ML estimates for possibly hypothetical materials:

[ML-r2SCAN] intermetallic MnIr6Ga6 [#191], iridium–manganese anti-site defect pair, charge: 0: site-exchange energy for two neighboring atoms = 0.99 eV
[ML-r2SCAN] Ce5Fe2Co3B20 [P-3m1], (0001) surface: work function φ = 3.53 eV
[ML-r²SCAN+rVV10] InAs(111)A [F-43m]/HfSe3(001) [P2_1/m] junction, coincidence cell 2 (remark: this method failed a lab check): separation work = 0.38 J/m2
[ML-r2SCAN] a-Co57Si15B28 (remark: a learned potential made the glass): formation energy = -0.10 eV per atom